* Ca3PdRh (P3): ML-r2SCAN hyperbolic spectral bandwidth Δ(ħω) 0.00 eV
* ordered Ga0.5In0.5 (Cm): ML-r2SCAN hyperbolic spectral bandwidth Δ(ħω) 0.00 eV
* BaSnAuSb2 (P21/m): ML-r2SCAN+rVV10 hyperbolic spectral bandwidth Δ(ħω) 0.00 eV
* Ba5MgGa4 (P4/mmm): ML-r2SCAN hyperbolic spectral bandwidth Δ(ħω) 0.00 eV